Estimated by a model fitted to DFT

| Crystal | Space group | Case | Functional | Result |
|---|---|---|---|---|
| HfO2 (hafnia) | Pca2_1 | pair made of Al substituting for Hf and a Na interstitial defect (Al(Hf)–Na(i)) | ML-DFT-HSE06 | binding energy Eb for (Al(Hf)–Na(i)) (q = +1) formed from Al(Hf) (q = 0) + Na(i) (q = +1) (energy released on pairing) 0.57 eV |
| α-quartz germania | - | pair made of Ga substituting for Ge and Y substituting for Ge (Ga(Ge)–Y(Ge)) | estimated DFT-HSE06 | binding energy Eb for (Ga(Ge)–Y(Ge)) (q = +1) formed from Ga(Ge) (q = 0) + Y(Ge) (q = +1) (energy released on pairing) 1.55 eV |
| wurtzite GaN | P63mc | interstitial Ga next to interstitial O | estimated DFT-HSE06 | binding energy Eb for neutral pair from neutral constituents (energy released on pairing) 2.78 eV |
| zinc blende SiGe | - | pair made of P substituting for Ge and a vanadium interstitial defect, an ordered alloy | ML-estimated DFT-HSE06 | binding energy Eb for (P(Ge)–vanadium(i)) (q = +1) formed from P(Ge) (q = +1) + vanadium(i) (q = 0) (energy released on pairing) 0.25 eV |
| cubic yttria | - | pair made of Ge substituting for Y and Zn substituting for Y (Ge(Y)–Zn(Y)) | ML-DFT-HSE06 | binding energy Eb for (Ge(Y)–Zn(Y)) (q = +2) formed from Ge(Y) (q = +1) + Zn(Y) (q = +1) (energy released on pairing) 0.65 eV |
| β-Ga2O3 | C2/m | vacancy of Ga next to a vacancy of Ga | ML-DFT-HSE06 | binding energy Eb for (V(Ga)–V(Ga)) (q = 0) formed from V(Ga) (q = -1) + V(Ga) (q = +1) (energy released on pairing) 1.35 eV |
| 4H-SiC | P63mc | Cl on C's site next to Zn on C's site | estimated DFT-HSE06 | binding energy Eb for (Cl(C)–Zn(C)) (q = +3) formed from Cl(C) (q = +3) + Zn(C) (q = 0) (energy released on pairing) 0.75 eV |
| tetragonal rutile stannic oxide | - | pair made of Ga substituting for O and Si substituting for Sn (Ga(O)–Si(Sn)) | ML-estimated DFT-HSE06 | binding energy Eb for neutral pair from neutral constituents (energy released on pairing) 1.28 eV |
| zinc-blende GaAs | F-43m | Sn on Ga's site next to interstitial Be | ML-predicted DFT-HSE06 | binding energy Eb for (Sn(Ga)–Be(i)) (q = +3) formed from Sn(Ga) (q = +1) + Be(i) (q = +2) (energy released on pairing) -0.73 eV |
| diamond cubic silicon | Fd-3m | pair made of substitutional Pt and a Cl interstitial defect (Pt(Si)–Cl(i)) | ML-estimated DFT-HSE06 | binding energy Eb for (Pt(Si)–Cl(i)) (q = -1) formed from Pt(Si) (q = -1) + Cl(i) (q = 0) (energy released on pairing) 1.37 eV |
| C (carbon) | Fd-3m | pair made of substitutional Au and a N interstitial defect (Au(C)–N(i)) | estimated DFT-HSE06 | binding energy Eb for (Au(C)–N(i)) (q = 0) formed from Au(C) (q = 0) + N(i) (q = 0) (energy released on pairing) 3.48 eV |
| InGaZnO4 | P2/m | Sr on In's site next to W on Ga's site, an ordered alloy | estimated DFT-HSE06 | binding energy Eb for (Sr(In)–W(Ga)) (q = +2) formed from Sr(In) (q = -1) + W(Ga) (q = +3) (energy released on pairing) 0.96 eV |
| bixbyite In2O3 | Ia-3 | B on In's site next to interstitial Fe | estimated DFT-HSE06 | binding energy Eb for neutral pair from neutral constituents (energy released on pairing) 0.93 eV |
| corundum (aluminum oxide) | - | pair made of Li substituting for Al and a native O interstitial (Li(Al)–O(i)) | ML-predicted DFT-HSE06 | binding energy Eb for (Li(Al)–O(i)) (q = -1) formed from Li(Al) (q = -1) + O(i) (q = 0) (energy released on pairing) 1.61 eV |
| zinc blende cadmium telluride | - | pair made of Br substituting for Te and I substituting for Te (Br(Te)–I(Te)) | estimated DFT-HSE06 | binding energy Eb for (Br(Te)–I(Te)) (q = +2) formed from Br(Te) (q = +1) + I(Te) (q = +1) (energy released on pairing) -0.18 eV |
| 3C-gallium(III) phosphide | - | pair made of Sr substituting for Ga and an O interstitial defect (Sr(Ga)–O(i)) | ML-DFT-HSE06 | binding energy Eb for (Sr(Ga)–O(i)) (q = +1) formed from Sr(Ga) (q = +1) + O(i) (q = 0) (energy released on pairing) 0.6 eV |
| wurtzite aluminum nitride | - | pair made of B substituting for Al and Sn substituting for Al (B(Al)–Sn(Al)) | surrogate DFT-HSE06 | binding energy Eb for (B(Al)–Sn(Al)) (q = +2) formed from B(Al) (q = +1) + Sn(Al) (q = +1) (energy released on pairing) -0.33 eV |
| monoclinic ZrO2 | P21/c | Li on Zr's site next to Sr on Zr's site | ML-predicted DFT-HSE06 | binding energy Eb for (Li(Zr)–Sr(Zr)) (q = 0) formed from Li(Zr) (q = 0) + Sr(Zr) (q = 0) (energy released on pairing) 1.6 eV |
| CuAu-I ordered InGaAs2 | P-4m2 | pair made of C substituting for As and Ta substituting for Ga (C(As)–Ta(Ga)), an ordered alloy | ML-estimated DFT-HSE06 | binding energy Eb for (C(As)–Ta(Ga)) (q = +1) formed from C(As) (q = -1) + Ta(Ga) (q = +2) (energy released on pairing) 0.72 eV |
| 2H-tungsten disulphide | P6_3/mmc | pair made of Sn substituting for W and a W vacancy (Sn(W)–V(W)) | ML-DFT-HSE06 | binding energy Eb for (Sn(W)–V(W)) (q = 0) formed from Sn(W) (q = 0) + V(W) (q = 0) (energy released on pairing) 0.96 eV |
| h-BN | P63/mmc | Zr on B's site next to interstitial Fe | ML-estimated DFT-HSE06 | binding energy Eb for EF at midgap (energy released on pairing) 0.46 eV |
| alpha-stannous oxide | P4/nmm | pair made of K substituting for Sn and P substituting for Sn (K(Sn)–P(Sn)) | ML-predicted DFT-HSE06 | binding energy Eb for EF at the CBM (energy released on pairing) 0.51 eV |
| tetragonal STO | I4/mcm | pair made of F substituting for O and a Mn interstitial defect (F(O)–Mn(i)) | ML-estimated DFT-HSE06 | binding energy Eb for (F(O)–Mn(i)) (q = +3) formed from F(O) (q = +1) + Mn(i) (q = +2) (energy released on pairing) -0.16 eV |
| anatase titania | I4_1/amd | pair made of Be substituting for Ti and C substituting for O (Be(Ti)–C(O)) | ML-DFT-HSE06 | binding energy Eb for neutral pair from neutral constituents (energy released on pairing) 5.6 eV |